Neural-network predictions for possibly hypothetical materials:

Calculations on Ag3 Al1 Ga2 Se6 [C2/c] (temperature: 300) with ML-r²SCAN+rVV10 yield an isotope-pure κph at T = 300 K, averaged over directions (BTE, r2SCAN) of 0.4 W/m·K.
Calculations on TiAl on 6H-SiC(0001) with ML-r²SCAN with HSE06 band edges (remark: this method failed a lab check) yield an n-type SBH of 0.7 eV.
With ML-DFT-r2SCAN, we obtain for the (211) surface plane of Fe1 Os2 Ta1 [Fm-3m] a work function of 4.4 eV.
With ML-r²SCAN with HSE06's shift, we obtain for amorphous Sb26Te56Se18 (at.%) (remark: a learned potential made the glass; this method failed a lab check) an estimated Tauc bandgap Eg of 0.6 eV.
Calculations on the 4H-SiC/a-As0.7Al0.3O2.2 interface with ML-r²SCAN with hybrid band edges (remark: a learned potential made the glass; this method failed a lab check) yield an electron tunneling barrier of 0.7 eV.
Calculations on the Zr impurity in Ti at T = 800 K with ML-DFT-r2SCAN yield an intergranular segregation free energy of -0.2 eV.
Calculations on Cs1 Cu1 S3 Sc1 [Cmcm] with ML-r²SCAN+rVV10 yield a bulk modulus B of 39 GPa.
With ML-r²SCAN with HSE06 band edges, we obtain for fluorine on the oxygen site in Al2 Ca4 O11 Si2 [C2] (remark: further charges may be stable) an acceptor ionization energy (0/-1) of 5.9 eV.
Calculations on β-Al0.25Ga1.75O3/β-Al0.25In0.5Ga1.25O3 on β-In0.25Ga1.75O3(001) with an ML model of a dielectric-dependent hybrid+SOC (remark: this method failed a lab check) yield a conduction band offset (β-Al0.25In0.5Ga1.25O3 relative to β-Al0.25Ga1.75O3) of -0.3 eV.
Calculations on the (10-10) surface plane of Ca1 Ga3 Nd2 [P6/mmm] with ML-RPBE yield a DFT-RPBE CO adsorption energy of -1.3 eV.
Calculations on Al1 O3 V1 [R-3] with ML-r²SCAN+U yield an estimated band gap of 1.2 eV.
Calculations on amorphous Ge8P9Se39S44 (at.%) with ML-r²SCAN+rVV10 (remark: a learned potential made the glass) yield an E of 12 GPa.
With ML-HSE06+SOC, we obtain for Al0.8125Ga0.1875As/Al0.4375Ga0.5625As0.8125P0.1875 on GaAs(001) (remark: this method failed a lab check) a conduction band offset (Al0.4375Ga0.5625As0.8125P0.1875 relative to Al0.8125Ga0.1875As) of 0.1 eV.
Calculations on Ba1 Br6 Sn1 [R-3] with ML-DFT-HSE06 yield an estimated band gap of 2.5 eV.
Calculations on trigonal Te(10-10) deposited on t-ZrO2(001) with ML-r²SCAN+rVV10 with HSE06 band edges yield a valence band offset (Te relative to ZrO2) of 3.8 eV.
Calculations on Ga1 Ge1 Mg2 [P2/c] with ML-DFT-r2SCAN yield a formation energy of -0.1 eV/atom.